These calculated values have been blurred a little, so none is exact

anatase O2Ti, diffusion of interstitial fluorine, 1+ charge state
functional: approximate r²SCAN
remark: At the highest saddle the closed shell isn't the lowest electronic state
migration energy for two-dimensional diffusion in the (0 0 1) plane: 2.78 eV

La2O3 [P-3m1], B migration by the vacancy mechanism, hexagonal, on La's site, paired with a vacancy of La, charge -3
functional: approximate r²SCAN
migration energy for two-dimensional diffusion in the (0 0 1) plane: 1.1 eV

fcc Au, silicon–vacancy pair moving on the gold sublattice
functional: approximate r²SCAN
migration barrier for 3D diffusion: 0.19 eV

diamond-cubic Si, diffusion of interstitial fluorine, 1- charge state
functional: approximate r²SCAN
migration barrier for 3D diffusion: 0.14 eV

β-N4Si3, diffusion of interstitial iron, neutral charge state, unpaired electrons: 2
functional: approximate r²SCAN
[0 0 1] migration barrier: 0.11 eV

zircon-type HfO4Si, diffusion of interstitial hydrogen, 1+ charge state
functional: approximate HSE06
[0 0 1] migration barrier: 0.46 eV

rock-salt MgO, titanium–vacancy pair moving on the magnesium sublattice, neutral charge state
functional: approximate r²SCAN
migration barrier for 3D diffusion: 3.01 eV

zinc-blende GaSb, diffusion of interstitial argon, neutral charge state
functional: approximate HSE06
migration barrier for 3D diffusion: 1.67 eV

ordered zinc-blende GeSi, diffusion of interstitial cobalt, neutral charge state, unpaired electrons: 1
functional: approximate HSE06
remark: The lowest form's or the saddle's largest moves, in the smaller cell and then in HSE06, add up to over 0.8 Å, so HSE06's value is less sure; In HSE06 the form with 3 unpaired electrons is 0.11 eV lower, and its own barrier is 0.89 eV
migration barrier for 3D diffusion: 0.32 eV

TiC [Fm-3m], Ge migration by the vacancy mechanism, rock-salt, on Ti's site, paired with a vacancy of Ti
functional: approximate r²SCAN
remark: The search reached its limit of time before it had tried every likely hop, so a lower path is likelier than usual; The C atoms round a vacancy of Ti can bond to each other in many ways, of which a search meets only some
migration barrier for 3D diffusion: 4.05 eV

bixbyite In2O3, diffusion of interstitial phosphorus, 5+ charge state
functional: approximate r²SCAN
remark: r2SCAN's barrier changed by -0.57 eV from the smaller supercell to the larger, so it may not be converged in the cell's size
migration barrier for 3D diffusion: 2.37 eV

BN [F-43m], In migration by the interstitial mechanism, zinc-blende, charge +3
functional: approximate HSE06
remark: In r2SCAN a form with the displaced host atom further from the guest, or the host further rearranged, lies up to 0.3 eV below the lowest compact form
migration barrier for 3D diffusion: 5.02 eV

ordered zinc-blende As2GaIn, diffusion of interstitial lanthanum, 3+ charge state
functional: approximate HSE06
migration energy for two-dimensional diffusion in the (0 0 1) plane: 1.36 eV

fcc Al, diffusion of interstitial oxygen
functional: approximate r²SCAN
migration barrier for 3D diffusion: 1.08 eV

rutile O2Sn, diffusion of interstitial tantalum, 5+ charge state
functional: approximate r²SCAN
remark: r2SCAN's barrier changed by -0.42 eV from the smaller supercell to the larger, so it may not be converged in the cell's size; The lowest form's or the saddle's largest moves, in the smaller cell and then in HSE06, add up to over 0.8 Å, so HSE06's value is less sure
[1 0 0] migration barrier: 0.63 eV

corundum Al2O3, diffusion of interstitial iron, 3+ charge state, unpaired electrons: 1
functional: approximate HSE06
remark: 1 of the search's elastic bands or relaxations gave no result, which could hide a lower path; If the spin changes on the way, to 3 unpaired electrons, the barrier in r2SCAN in the smaller cell could be as low as 3.35 eV; If the spin changes on the way, to 5 unpaired electrons, the barrier in r2SCAN could be as low as 2.87 eV; In HSE06 the form with 5 unpaired electrons is 0.38 eV lower, and its own barrier is 2.80 eV
[0 0 1] migration barrier: 3.35 eV